A fitted model's guesses for known or invented materials (not simulated directly).

Task: estimate the ML-r2SCAN+rVV10 with HSE06 band edges result for YOF(0001) (rhombohedral oxyfluoride type) covered by Cu(001).
Answer: Schottky barrier height for electrons 3.02 eV

Task: estimate the ML-r2SCAN result for Sc3Ru2Ir in I-42m.
Answer: rigidity modulus 65 GPa

Task: estimate the ML-r2SCAN+rVV10 result for the (013) surface plane of Rb2AgSbTe4 in Fddd.
Answer: surface energy γ 0.24 J m⁻²

Q: What does ML-r2SCAN+rVV10 give for the Ta(110)–1L-ZrS3 interface?
A: The work of separation without relaxation is 5.96 J m⁻².

Task: estimate the ML-r2SCAN result for Ag7Tl8MoIn4S12 in P1.
Answer: bulk modulus 29.7 GPa

Task: estimate the ML-r2SCAN+rVV10 result for amorphous Fe56Ti22Si12Sr10 oxide (remark: a learned potential made the glass).
Answer: Young's modulus E 89 GPa

Task: estimate the ML-r2SCAN result for the (010) surface plane of K4Cu2Te2S in C2/c.
Answer: VBM depth below vacuum 3.27 eV

Task: estimate the ML-r2SCAN result for the (11-2) surface of Gd5Ru2O12 in C2/m (from the bulk band edges).
Answer: VBM depth below vacuum 5.42 eV

Q: What does ML-DD-RSH-CAM give for F on O's site in SrGa2Ge2O8 in P21/c (remark: further charges may be stable)?
A: The trap level Et − Ev (0/1+) is 5.98 eV.

Q: What does ML-r2SCAN give for Mg solute in hcp Co at 500 K?
A: The Gibbs free energy of grain boundary segregation is -0.47 eV.

Q: What does ML-r2SCAN give for Ge and Y on each other's sites in Y2Ge2O7 in C2/m (charge: 0)?
A: The total energy change on exchanging the positions of two nearby atoms is 2.93 eV.

Task: estimate the ML-r2SCAN result for Mn at infinite dilution in Zr in P63/mmc.
Answer: solution energy relative to the elemental solute 0.36 eV

Q: What does ML-r2SCAN+U give for VIn2Pb7O19 in P-1?
A: The bulk modulus is 140 GPa.

Q: What does ML-r2SCAN with HSE06 band edges give for O-terminated diamond(100) with a ScPt3 overlayer (remark: this method failed a lab check)?
A: The Schottky barrier height for electrons is 3.60 eV.

Q: What does ML-r2SCAN give for K2NiP2 in P-1?
A: The electron effective mass m* is 1.48 m0.

Task: estimate the ML-r2SCAN result for Pu and Rh on each other's sites in PuRh3 in Pm-3m (charge: 0).
Answer: total energy change on exchanging the positions of two nearby atoms 2.41 eV